Estimates for ideal, clean interfaces

At the ML-predicted r2SCAN+rVV10 level, Pd(111) on TiSi2(001) (C49 structure) (remark: this method has passed no lab check, and failed one on pairs that react) shows an interfacial work of separation of 4.3 J m⁻². At the ML-predicted r2SCAN+rVV10 level, Al3Sc(111) on CoSi(001) (FeSi structure) (remark: this method has passed no lab check, and failed one on pairs that react) shows an interfacial work of separation of 3 J m⁻². At the ML-predicted r2SCAN+rVV10 level, Fd-3m LiZn(100) on P63/mmc V2AlC(10-10) shows an interfacial work of separation of 1.9 J m⁻². At the ML-predicted r2SCAN+rVV10 level, the interface between NiAl(110) and Bi2O3(−101) (remark: this method failed a lab check: a work of adhesion's change between two substrates) shows an interfacial work of separation of 1.1 J m⁻². According to ML-predicted r2SCAN+rVV10, Tm2O2S(0001)/Rb2Se(111) has an interfacial work of separation of 0.3 J m⁻². At the ML-predicted r2SCAN+rVV10 level, the interface between CoAl(110) and CaTiO3(100) (remark: this method failed a lab check: a work of adhesion's change between two substrates) shows an interfacial work of separation of 1.1 J m⁻². According to ML-predicted r2SCAN+rVV10, RbLuSe2(0001)/Cs2PtCl6(111) has an interfacial work of separation of 0.4 J m⁻². At the ML-predicted r2SCAN+rVV10 level, Im-3m Cs(100) on P63/mmc Ru2B3(10-11) shows an interfacial work of separation of 1.2 J m⁻².